formula; space group; theory; surface energy [J/m2]
rhombohedral Al3Fe4(10-11) slab; No. 166; ML-r2SCAN+rVV10; 2.2